Approximate values: calculated results with some random noise added.

Our approximate DFT-HSE06 estimate of the conduction band offset (In<sub>0.25</sub>Ga<sub>0.75</sub>N relative to GaN) for the In<sub>0.25</sub>Ga<sub>0.75</sub>N-on-GaN(0001) heterointerface is -0.6 eV.
For reference, the approximate r2SCAN+rVV10 with HSE06 band edges valence band offset (Tl<sub>2</sub>BeF<sub>4</sub> relative to BaTiO<sub>3</sub>) for orthorhombic BaTiO<sub>3</sub>(010) with an orthorhombic Tl<sub>2</sub>BeF<sub>4</sub>(001) overlayer is about -0.3 eV.
System: the vacancy-Sc pair (V<sub>N</sub>–Sc<sub>Al</sub>) in wurtzite aluminum nitride (P6<sub>3</sub>mc, no. 186); functional: approximate DFT-r2SCAN; charge-state transition level (0/+1) referenced to the VBM: 2.8 eV.
If you need the segregation energy from bulk Si<sub>0.75</sub>Ge<sub>0.25</sub> for carbon substituted for germanium or silicon at the interface of Si<sub>0.75</sub>Ge<sub>0.25</sub> grown on Si(001) (areal density 0.42 × 10¹⁴ cm⁻²) (remark: the alloy is an ordered stand-in), approximate DFT-r2SCAN gives about -0.03 eV.
System: In migration by the interstitial mechanism in AlN (P63mc, wurtzite, charge +1) (remark: r2SCAN's barrier changed by +0.47 eV from the smaller supercell to the larger, so it may not be converged in the cell's size); functional: approximate DFT-r2SCAN; upper bound for the barrier height of long-range 3-D migration: 1.7 eV.
This section concerns the Ba-Al pair (Ba<sub>Hf</sub>–Al<sub>Hf</sub>) in monoclinic hafnium oxide (P2<sub>1</sub>/c, no. 14) (remark: the host may rearrange around Al_Hf–Ba_Hf(0); the host may rearrange around Ba_Hf(0)), whose binding energy E<sub>b</sub> for Al<sub>Hf</sub><sup>0</sup> + Ba<sub>Hf</sub><sup>0</sup> → (Al<sub>Hf</sub>-Ba<sub>Hf</sub>)<sup>0</sup> (positive means attraction) in approximate PBE0 is about 2.15 eV.
For the Φ<sub>Bp</sub> of Cd on ZnSe(110) (remark: this method failed a lab check: a barrier's change between two contacts on one III–V crystal; this method failed a lab check: a barrier's change between two nitrides or other such compounds on Si or Ge), approximate r2SCAN with HSE06 band edges yields 1.2 eV.
Approximate PBE0 predicts the binding energy E<sub>b</sub> for Ti<sub>Mg</sub><sup>0</sup> + V<sub>Mg</sub><sup>-2</sup> → (Ti<sub>Mg</sub>-V<sub>Mg</sub>)<sup>-2</sup> (positive means attraction) for Ti on Mg's site next to a vacancy of Mg in MgO (Fm-3m) to be about 0.4 eV.
